Throughout this document, values are a machine-learned model's estimates of what the named functional would produce, not calculations or measurements. Some random noise has been added.

Result for Be on Ge(111) with bismuth on the Ge sublattice at the interface (remark: an idealized interface), estimated r2SCAN level, interfacial dopant segregation energy: -0.48 eV.
Estimated r2SCAN | aluminum on the Si sublattice where ScGe meets Si(110) (remark: an idealized interface) | dopant segregation energy (positive if the dopant prefers the semiconductor interior to every interface site) | about -1.2 eV
For an extra niobium atom between lattice sites at the junction of PtSn4 and Si(110) (remark: an idealized interface), estimated r2SCAN gives the bulk-to-interface transfer energy (dopant energy at the best interface site minus that in the semiconductor) as -1.4 eV.
Estimated r2SCAN | the Pd_i defect at the junction of a-HfSiO4 and Si(001) (remark: an idealized interface; a learned potential made the glass) | segregation energy (minimum dopant energy over interface sites minus its energy within the semiconductor) | -0.3 eV
In this work, the segregation energy (final minus initial energy as the dopant leaves the semiconductor interior for the best interface site) for an extra sulfur atom between lattice sites at the interface between Sc2Sb (relaxed from COD 8100587) and SiGe(001) (remark: an idealized interface) at the estimated r2SCAN level is -4.9 eV.
According to estimated r2SCAN, the segregation energy per atom (most stable interface position minus a position inside the semiconductor) for an interface between Ga and Si(111) containing an interstitial palladium atom (remark: an idealized interface) equals about -1.74 eV.
The dopant segregation energy obtained with estimated r2SCAN for interstitial palladium in the interfacial region of Y2C/Si(001) (remark: an idealized interface) is -2.8 eV.
With exchange and correlation described by estimated r2SCAN, the best-site segregation energy for the Sb_Ge substitutional defect at the Mg (hcp)/Ge(001) interface (remark: an idealized interface) is -1.4 eV.
Result for the Si_Ge substitutional defect at the junction of Tl and Ge(001) (remark: an idealized interface), estimated r2SCAN level, interface segregation energy (referenced to the dopant inside the semiconductor, negative if the best interface site attracts it): 0.56 eV.
According to estimated r2SCAN, the interface segregation energy (lowest-energy interface site minus semiconductor bulk site) for an extra manganese atom between lattice sites at the buried interface of Pd3Sn-covered SiGe(001) (remark: an idealized interface) equals -1.8 eV.
We consider the Fe_i defect at the plane of contact between C49-TiSi2 and Ge(110) (remark: an idealized interface), for which the estimated r2SCAN dopant segregation energy (positive if the dopant prefers the semiconductor interior to every interface site) is about -3.89 eV.
For the V3Ge (relaxed from COD 1538974)/Si(110) heterointerface hosting an interstitial nitrogen atom (remark: an idealized interface), we find the estimated r2SCAN segregation energy (final minus initial energy as the dopant leaves the semiconductor interior for the best interface site) to be about -1.2 eV.
